Approximate values from a learned model for possibly hypothetical materials

[ML-DFT (r2SCAN)] tetragonal AgHg₂AlTe₄ [I4̄2m, #121]: K0 = 43.2 GPa
[ML-DFT (r2SCAN)] tetragonal Pd₈Ga₂Te [P4/mmm, #123]: K0 = 157 GPa
[ML-DFT (r2SCAN)] rhombohedral Ra₂Pb(NbO₄)₂ [R3̄m, #166]: K0 = 69 GPa
[ML-DFT (r2SCAN)] orthorhombic Tm₂NiSn₆ [Cmmm, #65]: K0 = 73 GPa
[ML-DFT (r2SCAN)] trigonal BaMgCr₂O₈ [P3̄m1, #164]: K0 = 62 GPa
[ML-DFT (r2SCAN)] tetragonal KLiHgSe₂ [I4̄m2, #119]: K0 = 28.2 GPa
[ML-r²SCAN+rVV10] Bi4H3N3O4Mn [Pca21]: K0 = 47.8 GPa
[ML-DFT (PBEsol)] hexagonal HfMnCo₂B₂ [P6/mmm, #191]: K0 = 252 GPa
[ML-DFT (r2SCAN)] monoclinic KBaRhO₃ [C2/m, #12]: K0 = 71 GPa
[ML-DFT (r2SCAN)] orthorhombic EuIrAs₂ [Cmcm, #63]: K0 = 98 GPa
[ML-DFT (r2SCAN)] La8GaMo2 [C2/m]: K0 = 35.9 GPa
[ML-DFT (r2SCAN)] cubic Sr₃P₂ [Ia3̄, #206]: K0 = 34.6 GPa